Estimates for ideal, clean interfaces

{"compound": "hexagonal LaZn₅(0001) deposited on tetragonal SnO(001)", "method": "surrogate r²SCAN+rVV10", "remark": "this method failed a lab check: work of separation", "work of interfacial separation [J/m2]": 0.7}
{"compound": "Y(0001)/W₂C(101) interface", "method": "surrogate r²SCAN+rVV10", "remark": "this method has passed no lab check, and failed one on pairs that react", "work of separation (WoS) [J/m2]": 3.8}
{"compound": "cubic ScPtSb(100) deposited on tetragonal AgLaOS(001)", "method": "surrogate r²SCAN+rVV10", "work of interfacial separation [J/m2]": 1.5}
{"compound": "P-6m2 TaN(10-10) on Pnma LaAsTe(100)", "method": "surrogate r²SCAN+rVV10", "remark": "this method failed a lab check: work of separation", "work of interfacial separation [J/m2]": 0.9}
{"compound": "cubic CuAu₃(100) deposited on tetragonal CuInSe₂(101)", "method": "surrogate r²SCAN+rVV10", "remark": "this method failed a lab check: work of separation", "work of interfacial separation [J/m2]": 1.4}
{"compound": "cubic RbCl(110) deposited on trigonal Pr₂O₂Se(011̄1)", "method": "surrogate r²SCAN+rVV10", "work of interfacial separation [J/m2]": 0.4}
{"compound": "Bi(0001)/zinc blende-structured SiC(110) interface", "method": "surrogate r²SCAN+rVV10", "remark": "this method failed its lab check", "work of separation (WoS) [J/m2]": 1.2}
{"compound": "tetragonal AgAlSe₂(110) deposited on rhombohedral CaSnO₃(101̄4)", "method": "surrogate r²SCAN+rVV10", "work of interfacial separation [J/m2]": 1.2}
{"compound": "Im-3m K(111) on Fm-3m LuS(100)", "method": "surrogate r²SCAN+rVV10", "work of interfacial separation [J/m2]": 0.3}
{"compound": "tetragonal In(101) deposited on hexagonal Ti(0001)", "method": "surrogate r²SCAN+rVV10", "work of interfacial separation [J/m2]": 2.7}
{"compound": "tetragonal RbN₃(100) deposited on rhombohedral CaCN₂(112̄0)", "method": "surrogate r²SCAN+rVV10", "work of interfacial separation [J/m2]": 0.6}
{"compound": "orthorhombic NiSb₂(010) deposited on cubic LiI(100)", "method": "surrogate r²SCAN+rVV10", "remark": "this method failed a lab check: work of separation", "work of interfacial separation [J/m2]": 0.2}